Estimated by a model fitted to DFT

| crystal | theory | work of separation per unit area [J m-2] |
|---|---|---|
| Fm-3m RbCl(100) on F-43m Li2AgSb(100) | estimated r²SCAN+rVV10 | 0.51 |